A fitted model's guesses for possibly hypothetical materials (not simulated directly):

ML-r2SCAN run on Ni3Ag on amorphous HfO2 with 7 O/nm² between them (remark: a learned potential made the glass; this method failed a lab check) finished: WF_eff = 5.44 eV
ML-r2SCAN run on Co₃Sc/amorphous HfO₂, with 2 O/nm² at the interface (remark: a learned potential made the glass; this method failed a lab check) finished: WF_eff = 3.83 eV
ML-r2SCAN run on crystalline Nb₃HfN₄/amorphous HfO₂ (remark: a learned potential made the glass; this method failed a lab check) finished: WF_eff = 3.73 eV
ML-r2SCAN run on WRe₃/amorphous HfO₂ (remark: a learned potential made the glass; this method failed a lab check) finished: WF_eff = 4.05 eV
ML-r2SCAN run on V3Sc on amorphous ZrO2 (remark: a learned potential made the glass; this method failed a lab check) finished: WF_eff = 3.66 eV
ML-r2SCAN run on AuCr/amorphous SiO₂ (remark: a learned potential made the glass; this method failed a lab check) finished: WF_eff = 4.39 eV
ML-r2SCAN run on crystalline TaWN2 on amorphous Al2O3 (remark: a learned potential made the glass; this method failed a lab check) finished: WF_eff = 4.83 eV
ML-r2SCAN run on SbW/amorphous Al₂O₃, with 7 O/nm² at the interface (remark: a learned potential made the glass; this method failed a lab check) finished: WF_eff = 5.10 eV
ML-r2SCAN run on TiRu/amorphous SiO₂ (remark: a learned potential made the glass; this method failed a lab check) finished: WF_eff = 3.90 eV
ML-r2SCAN run on LuSn/amorphous HfO₂, with 4.5 O/nm² at the interface (remark: a learned potential made the glass; this method failed a lab check) finished: WF_eff = 3.54 eV
ML-r2SCAN run on BaMo on amorphous Al2O3 (remark: a learned potential made the glass; this method failed a lab check) finished: WF_eff = 3.28 eV
ML-r2SCAN run on Rh₃Ti/amorphous Al₂O₃ (remark: a learned potential made the glass; this method failed a lab check) finished: WF_eff = 4.58 eV
ML-r2SCAN run on crystalline NbAlC₂/amorphous SiO₂ (remark: a learned potential made the glass; this method failed a lab check) finished: WF_eff = 3.76 eV
ML-r2SCAN run on NbRu/amorphous Al₂O₃, with 4.5 O/nm² at the interface (remark: a learned potential made the glass; this method failed a lab check) finished: WF_eff = 4.52 eV
ML-r2SCAN run on crystalline Hf₃TaN₄/amorphous HfO₂ (remark: a learned potential made the glass; this method failed a lab check) finished: WF_eff = 4.36 eV
ML-r2SCAN run on Sr₃V/amorphous Al₂O₃ (remark: a learned potential made the glass; this method failed a lab check) finished: WF_eff = 3.29 eV
ML-r2SCAN run on Ga₃Pb/amorphous SiO₂ (remark: a learned potential made the glass; this method failed a lab check) finished: WF_eff = 4.04 eV
ML-r2SCAN run on crystalline W₃TaC₄/amorphous HfO₂, with 4.5 O/nm² at the interface (remark: a learned potential made the glass; this method failed a lab check) finished: WF_eff = 4.34 eV
ML-r2SCAN run on La₃W/amorphous HfO₂ (remark: a learned potential made the glass; this method failed a lab check) finished: WF_eff = 3.28 eV
ML-r2SCAN run on BePt/amorphous ZrO₂ (remark: a learned potential made the glass; this method failed a lab check) finished: WF_eff = 4.16 eV
ML-r2SCAN run on largely disordered Zr₃Ti/amorphous ZrO₂ (remark: a learned potential made the glass; this method failed a lab check) finished: WF_eff = 3.61 eV
ML-r2SCAN run on ScPt/amorphous Al₂O₃ (remark: a learned potential made the glass; this method failed a lab check) finished: WF_eff = 3.70 eV
ML-r2SCAN run on crystalline V₃Zr/amorphous ZrO₂, with 2 O/nm² at the interface (remark: a learned potential made the glass; this method failed a lab check) finished: WF_eff = 3.54 eV
ML-r2SCAN run on crystalline Os₃W/amorphous HfO₂, with 7 O/nm² at the interface (remark: a learned potential made the glass; this method failed a lab check) finished: WF_eff = 5.22 eV
ML-r2SCAN run on crystalline MoNbC2 on amorphous ZrO2 with 7 O/nm² between them (remark: a learned potential made the glass; this method failed a lab check) finished: WF_eff = 4.32 eV
ML-r2SCAN run on GaCa on amorphous ZrO2 (remark: a learned potential made the glass; this method failed a lab check) finished: WF_eff = 3.53 eV
ML-r2SCAN run on crystalline MoW/amorphous ZrO₂ (remark: a learned potential made the glass; this method failed a lab check) finished: WF_eff = 3.98 eV
ML-r2SCAN run on RuSi/amorphous Al₂O₃ (remark: a learned potential made the glass; this method failed a lab check) finished: WF_eff = 4.31 eV
ML-r2SCAN run on V₃Al/amorphous Al₂O₃ (remark: a learned potential made the glass; this method failed a lab check) finished: WF_eff = 3.83 eV
ML-r2SCAN run on MoTi/amorphous ZrO₂ (remark: a learned potential made the glass; this method failed a lab check) finished: WF_eff = 3.85 eV
ML-r2SCAN run on BiTa/amorphous HfO₂, with 4.5 O/nm² at the interface (remark: a learned potential made the glass; this method failed a lab check) finished: WF_eff = 4.36 eV
ML-r2SCAN run on FeNb/amorphous Al₂O₃ (remark: a learned potential made the glass; this method failed a lab check) finished: WF_eff = 3.85 eV